Estimates, from a fitted model

For each compound: ML-estimated heat of formation [eV atom⁻¹]; ML-estimated volume per atom [Å³]; ML-estimated bulk modulus [GPa]; ML-estimated Debye temperature [K]
MnGeSe4 = -0.45 24.5 31 203
LiScCl4 = -2.29 23.2 19 246
CsO3 = -0.68 21.4 16 152
NaDyF4 = -4.00 12.81 76 366
Cs2CuCl0.9Br3.1 = -1.50 35.5 14 115
KTm13 = -0.03 31.5 38 171
BaTb2O4 = -3.63 15.90 120 370
KRbBa2Br4O13 = -1.05 17.95 28 234